Surrogate-model predictions

Formula	Space group	Case	Theory	Remark	Result
alpha-Al2O3	R-3c	Si on Al's site next to interstitial Cr	ML-HSE06 hybrid DFT	shallow levels aren't counted	transition level (4+/3+) above E_v 1.23 eV
4H-silicon carbide	P63mc	F at an interstitial site complexed with Ni at an interstitial site	ML-HSE06 hybrid DFT	-	E_b (positive means attraction) for (F_i–Ni_i)[1−] formed from F_i[1−] + Ni_i[0] 0.48 eV
monoclinic HfO2	P21/c	Cd on Hf's site next to Mo on Hf's site	ML-predicted HSE06 hybrid DFT	-	E_b (positive means attraction) for (Cd_Hf–Mo_Hf)[2−] formed from Cd_Hf[2−] + Mo_Hf[0] 0.14 eV
zinc-blende gallium arsenide	-	I incorporated on the As sublattice complexed with N incorporated on the As sublattice	ML-estimated HSE06 hybrid DFT	shallow levels aren't counted	transition level (2+/0) above E_v 1.16 eV
β-gallium oxide	-	Hf incorporated on the Ga sublattice complexed with Sr incorporated on the Ga sublattice	ML-estimated HSE06 hybrid DFT	shallow levels aren't counted	donor level (1+/0) above E_v 0.61 eV
zinc-blende aluminum arsenide	-	Mo_i migration, singly positive	estimated r2SCAN meta-GGA	-	migration barrier 1.45 eV
fcc rhodium	-	diffusion of Rh-site In via Rh vacancies	ML-r2SCAN meta-GGA	-	migration barrier 2.01 eV
wurtzite aluminum nitride	-	Sn incorporated on the Al sublattice complexed with an Al monovacancy	surrogate HSE06 hybrid DFT	-	E_b (positive means attraction) for (Sn_Al–V_Al)[2−] formed from Sn_Al[1+] + V_Al[3−] 1.86 eV